Estimates, from a fitted model

For each compound: ML-estimated thermal conductivity [W/(m K)]; ML-estimated mean atomic volume [Å³]; ML-estimated Debye temperature Θ_D [K]
Ba2SiAg6Se3S4 | 0.269 23.9 183
HfCaGa | 6.9 24.0 255
Ho2Yb2Lu2Ge6O21 | 3.61 13.05 424
Cs4BaCo2HgSe6 | 0.411 33.8 134
La3SF15 | 1.43 14.59 273
GeTe4V4 | 1.91 21.8 228
Ca1.004Mg0.982Fe0.0083Al0.0027Mn0.003C2O6 | 5.7 10.60 581
Y12Nb3AlO27 | 1.32 13.13 516
CdSeBr5 | 0.60 31.3 133
TeCr2O9 | 4.21 14.27 281
Bi0.18Sn0.82O2 | 15.4 12.22 465
Li2Pr0.02Eu1.43Ta3O10 | 2.24 12.18 420
Yb2Ge2Se7 | 1.03 25.7 190
Cd0.25Hg0.75Te | 1.07 33.7 142
Cs0.3Rb0.7I | 0.97 49.1 112
Ca0.51Cd0.49Te [F-43m] | 1.14 31.3 180
Rb3Bi2I6Br3 [P-3m1] | 0.238 42.6 116
Ho3NbS7 [Fm-3m] | 0.83 20.5 298
BeAl1.97Cr0.03O4 [Pnma] | 26.9 8.17 1044
SrCe2Se4 | 1.20 27.3 230
La3Fe5O12 | 4.32 12.91 460
Cu3AgAsSe5 | 0.84 22.0 221
MgGeS2 | 2.54 19.81 357
YCd3P3 | 3.08 22.8 286
BaCd3F8 | 1.41 14.34 295
Te7Y2Zr2 | 0.91 30.5 193
Ba2EuAsO6 | 3.35 14.98 356
As3Ge2Te6 | 0.85 27.1 200
ZnIr | 89 13.79 330
CaMg2P2 | 6.7 21.7 470
Ca6AlClO7 | 3.55 14.58 558
CaMg(GeO3)2 | 5.4 11.73 519